P41212 silica(100) on top of I-42d silver gallium selenide (101) was studied in ML-r2SCAN+rVV10 (remark: this method failed a lab check), where its work of separation equals 1.63 J/m². Pna21 zinc chloride (010) on top of R-3m sodium yttrium sulfide (10-14) was studied in ML-r2SCAN+rVV10 (remark: this method failed a lab check), where its work of separation equals 0.72 J/m². Ba5 Cl1 Cr3 O12 [P63] was studied in ML-HSE, where its predicted band gap equals 2.29 eV. Within ML-r²SCAN, Al2 Cu1 Pd3 [P4mm] is found to have an energy of formation of -0.69 eV/atom. Within an ML model of a dielectric-dependent hybrid + spin-orbit coupling, the lead metastannate/KxNa1−xNbO3 (x = 0.5) heterojunction grown on LaInO3(001) (remark: this method failed a lab check) is found to have an electron barrier from the first layer into the second of -0.51 eV. The S_F defect in zinc difluoride [P42/mnm] was studied in ML-r2SCAN with HSE06 band edges (remark: further charges may be stable), where its transition level above valence band (0/-1) equals 3.60 eV. Within ML-r2SCAN+rVV10 with HSE06 band edges, the silicon carbide (110) (zinc blende structure)/osmium(0001) interface is found to have an electron barrier of 0.76 eV. Within ML-r2SCAN+rVV10, the (11-22) C14 HoMg2 surface is found to have a surface energy of 1.13 J/m2. Within ML-r²SCAN, O9 Sb3 Y1 [P21/m] is found to have an electronic permittivity by r2SCAN of 4.03. Within ML-HSE06 + spin-orbit coupling, the germanium/Si1−xGex (x = 0.59375) heterojunction grown on GaAs(001) (remark: this method failed a lab check) is found to have an electron barrier from the first layer into the second of -0.18 eV. Co4 Ge6 Sc1 [I-42m] was studied in ML-r²SCAN (remark: without LO-TO splitting), where its top optical phonon equals 336 cm-1. ruthenium tribromide [P63/mcm] was studied in ML-r2SCAN+D3, where its bulk modulus equals 16.2 GPa. N on Se's site in CuBSe2 [I-42d] was studied in ML-HSE (remark: further charges may be stable), where its transition level above valence band (0/-1) equals 0.04 eV. Within ML-HSE, Ge2 O5 Zn1 [Pbam] is found to have an energy of formation of -1.63 eV/atom. Within ML-r2SCAN+U, Cu2 Gd1 Mn1 O8 Sr2 [P4/mbm] is found to have an energy of formation of -2.26 eV/atom. Si0.0625Ge0.9375/Si0.90625Sn0.09375 on Si0.28125Ge0.71875(001) was studied in ML-HSE06 + spin-orbit coupling (remark: this method failed a lab check), where its electron barrier from the first layer into the second equals -0.53 eV.